Machine-learning estimates, not calculations

Compound  Space group  System  Theory  Result
Hf0.5Zr0.5O2 in hafnia's polar orthorhombic form, with Hf and Zr in alternate (001) planes  -  Y atom at an interstitial site [+3]  ML-predicted r2SCAN  migration energy 2.36 eV
GeO2  P42/mnm  C migration by the interstitial mechanism, rutile, charge 0  ML-predicted r2SCAN  energy barrier for diffusion (excluding formation) 1.71 eV
rhombohedral LiTaO3  -  Fe(i)(+2)  ML-r2SCAN  hopping barrier for long-range diffusion 1.63 eV
zinc-blende GaP  -  As interstitial in the 0 charge state  ML-predicted HSE06  migration energy 0.61 eV
ZrO2  P21/c  Au in interstitial configuration, q = +2, monoclinic  surrogate r2SCAN  migration enthalpy 3.17 eV
HfSiO4  I41/amd  Ni interstitial carrying total charge +1, zircon-type  surrogate r2SCAN  long-range migration barrier 0.43 eV
TiSi2  Fddd  vacancy-mediated strontium diffusion, C54, on Si's site, paired with a vacancy of Si  ML-r2SCAN  migration energy 1.93 eV
wurtzite GaN  -  Sn interstitial [0]  ML-estimated r2SCAN  migration barrier 1.35 eV
AlAs  F-43m  vacancy-mediated carbon diffusion, zinc-blende, on As's site, paired with a vacancy of As, charge +2  ML-estimated r2SCAN  hopping barrier for long-range diffusion 2.37 eV
θ-Al2O3  -  O-site S with an adjacent O vacancy with charge -2  ML-estimated r2SCAN  activation energy for migration 4.62 eV
SiC  -  +6 state of the W interstitial, 3C  ML-predicted r2SCAN  activation energy for migration 3.7 eV
zinc-blende ZnTe  -  0 state of the Zr_Zn–V_Zn complex  surrogate r2SCAN  energy barrier for diffusion (excluding formation) 1.47 eV